Values estimated by a neural network for materials that may not exist (not first-principles results).

Lu3In3Sb4N2 (R-3, No. 148) by ML-r²SCAN => average linear thermal expansion coefficient at 300 K 11 ppm/K
Ba2RhC2 (Cc) by ML-r²SCAN, quasi-harmonic to first order => α_V/3 at 300 K (r2SCAN) 10 ppm/K
AlF3 (R-3c, No. 167) by ML-r²SCAN, quasi-harmonic to first order => α_V/3 at 300 K (r2SCAN) 18 ppm/K
Ba2Sc2Ti2BiN5 (P-1, No. 2) by ML-r²SCAN => average linear thermal expansion coefficient at 300 K 8 ppm/K
CaMgO2 (Pma2, No. 28) by ML-r²SCAN, quasi-harmonic to first order => α_V/3 at 300 K (r2SCAN) 9 ppm/K
PrSmAl2O6 (Pm, No. 6) by ML-r²SCAN => average linear thermal expansion coefficient at 300 K 8 ppm/K
La2Ni2Ir (Cm, No. 8) by ML-r²SCAN, quasi-harmonic to first order => α_V/3 at 300 K (r2SCAN) 11 ppm/K
K2NiS2 (Immm, No. 71) by ML-r²SCAN => average linear thermal expansion coefficient at 300 K 20 ppm/K
K12OS5 (P-62m) by ML-r²SCAN, quasi-harmonic to first order => α_V/3 at 300 K (r2SCAN) 27 ppm/K
Pt3O4 (Immm, No. 71) by ML-r²SCAN => average linear thermal expansion coefficient at 300 K 5 ppm/K
ScNi2Ga5 (Immm, No. 71) by ML-r²SCAN, quasi-harmonic to first order => α_V/3 at 300 K (r2SCAN) 15 ppm/K
La3YB8 (P-62m, No. 189) by ML-r²SCAN => average linear thermal expansion coefficient at 300 K 8 ppm/K
CoAs (F-43m, No. 216) by ML-r²SCAN => average linear thermal expansion coefficient at 300 K 7 ppm/K
Ag3B5O9 (Pnma) by ML-r²SCAN, quasi-harmonic to first order => α_V/3 at 300 K (r2SCAN) 9 ppm/K
Ti2Pd2Bi (Cmcm) by ML-r²SCAN, quasi-harmonic to first order => α_V/3 at 300 K (r2SCAN) 13 ppm/K
Co2Be9Ge (P-4m2, No. 115) by ML-r²SCAN, quasi-harmonic to first order => α_V/3 at 300 K (r2SCAN) 10 ppm/K
Li2HgGeSe4 (I-42m, No. 121) by ML-r²SCAN => average linear thermal expansion coefficient at 300 K 12 ppm/K
LaSbGeO6 (P312, No. 149) by ML-r²SCAN, quasi-harmonic to first order => α_V/3 at 300 K (r2SCAN) 4 ppm/K
Ti3Zn3N (Fd-3m) by ML-r²SCAN => average linear thermal expansion coefficient at 300 K 10 ppm/K
VF (P-6m2, No. 187) by ML-r²SCAN => average linear thermal expansion coefficient at 300 K 16 ppm/K
H8Pt3C24Se (Pm-3, No. 200) by ML-r²SCAN => average linear thermal expansion coefficient at 300 K 7 ppm/K
CuIn2PSe2 (P-1, No. 2) by ML-r²SCAN+rVV10 => average linear thermal expansion coefficient at 300 K 7 ppm/K
Mn7Ge3O20 (Cm, No. 8) by ML-r²SCAN, quasi-harmonic to first order => α_V/3 at 300 K (r2SCAN) 5 ppm/K
BaLa3ZnCo16Ni3 (Cmmm, No. 65) by ML-r²SCAN, quasi-harmonic to first order => α_V/3 at 300 K (r2SCAN) 13 ppm/K
ZnCo2O4 (P4122, No. 91) by ML-r²SCAN, quasi-harmonic to first order => α_V/3 at 300 K (r2SCAN) 6 ppm/K
C10H10O6 (C2/c, No. 15) by ML-r²SCAN => average linear thermal expansion coefficient at 300 K 20 ppm/K
TiPt3 (Pm-3m, No. 221) by ML-r²SCAN => average linear thermal expansion coefficient at 300 K 9 ppm/K
CaPtO3 (Cmcm, No. 63) by ML-r²SCAN, quasi-harmonic to first order => α_V/3 at 300 K (r2SCAN) 8 ppm/K
Mg2GeS3 (P-3m1, No. 164) by ML-r²SCAN+rVV10 => average linear thermal expansion coefficient at 300 K 20 ppm/K
CaLa2O4 (Pnma, No. 62) by ML-r²SCAN, quasi-harmonic to first order => α_V/3 at 300 K (r2SCAN) 13 ppm/K
Pd5Pt2Ga3 (C2/m, No. 12) by ML-r²SCAN, quasi-harmonic to first order => α_V/3 at 300 K (r2SCAN) 13 ppm/K
V2Cr3Ge (P63/mmc, No. 194) by ML-r²SCAN, quasi-harmonic to first order => α_V/3 at 300 K (r2SCAN) 8 ppm/K